A fitted model's guesses for known or invented materials (not first-principles results)

Task: estimate the ML-r2SCAN+rVV10 result for melt-quenched amorphous Nb0.54Ge0.29Bi0.17O2.19 (remark: a learned potential made the glass).
Answer: ΔE_f -2.35 eV/atom

Task: estimate the ML-r2SCAN result for Cu3 Sc2 V1 (Cm, no. 8).
Answer: Drude plasma frequency 2.32 eV

Q: What does ML-r2SCAN+rVV10 give for the (100) surface plane of Cu1 Ga3 Sc2 (Pmm2, no. 25)?
A: The surface energy σ is 1.61 J m-2.

Task: estimate the ML-r2SCAN+rVV10 with HSE06 band edges result for a cobalt disilicide (111) contact to single-layer germanium monosulfide (remark: this method failed a lab check).
Answer: n-type barrier height 1.29 eV